Estimates from a network trained on simulations for materials that may not exist (not simulated directly).

When a neutral bismuth monovacancy (VBi) in beta-Bi2O3 (Bi-rich regime) is calculated with ML-DFT (r2SCAN), the formation energy E_f is 5.19 eV. We ran ML-GW (G0W0@r2SCAN) on MoMg3O6 (C2/m, monoclinic) and found that its estimated energy band gap is 4.23 eV. We ran ML-r2SCAN with HSE06 band edges on a silicon-on-aluminum substitution (SiAl) in GaAlN2 (P3m1, trigonal) (remark: further charges may be stable) and found that its E(0/1+) - E_VBM is 4.19 eV. We ran ML-r2SCAN+rVV10 on the ThS3 homobilayer (remark: this method failed a lab check) and found that its interlayer separation energy is 0.279 J m⁻². We ran ML-DFT (r2SCAN) on the (010) surface plane of CuIrO4 (Cmmm, orthorhombic) and found that its adsorption energy E_ads of S at the r2SCAN level is 0.35 eV. When amorphous 47.3Ta2O5-47.3HfO2-5.3Al2O3 (mol%) is calculated with ML-r2SCAN+rVV10 (remark: a learned potential made the glass), the density ρ is 7.90 g/cm3. We ran ML-r2SCAN+rVV10 on Li3Nd2(AlO3)3 (P2_1/c, monoclinic) and found that its formation energy is -3.18 eV atom⁻¹. When YBi2IrO8 (Cmmm) is calculated with ML-hybrid DFT (HSE06), the estimated energy band gap is 0.00 eV. We ran ML-r2SCAN+rVV10 on the YAgP2Se6 homobilayer (remark: this method failed a lab check) and found that its interlayer separation energy is 0.249 J m⁻². We ran ML-DFT (r2SCAN) on MgCu5Ge3Ru2O13 (C2/m, monoclinic) (remark: without LO-TO splitting) and found that its maximum zone-center phonon frequency (no LO-TO splitting) is 746 cm-1. When Bi(0001) on CaTiO3(100) (orthorhombic perovskite structure) is calculated with ML-r2SCAN+rVV10 (remark: this method failed a lab check), the work of separation (WoS) is 0.35 J m⁻². We ran ML-DFT (r2SCAN) on SrHf5Au10N13 (R3m) and found that its formation energy is -0.61 eV atom⁻¹. When amorphous Y0.7Zr0.3O1.2N0.3 on GaN is calculated with ML-r2SCAN with hybrid band edges (remark: a learned potential made the glass; this method failed a lab check), the ΔEc (Y0.7Zr0.3O1.2N0.3 relative to GaN) is 1.17 eV. We ran ML-r2SCAN+U on Li10MnO6 (Pc, monoclinic) (at T = 300 K) and found that its lattice thermal conductivity κ_pure of isotopically pure material is 4.0 W/(m·K). When K2SiTe3O12 (R-3m) is calculated with ML-DFT (r2SCAN), the effective mass of electrons is 0.38 m_e. We ran ML-DFT (r2SCAN) on AgAl on a-HfO2 (remark: a learned potential made the glass; this method failed a lab check) and found that its effective work function (EWF) is 3.52 eV.